{"compound": "Si2H10Ga2Ge4Fe2O12", "space_group": "P-1", "system": "(1-20) surface, from the bulk band edges", "method": "ML-HSE06", "electron affinity [eV]": 2.24}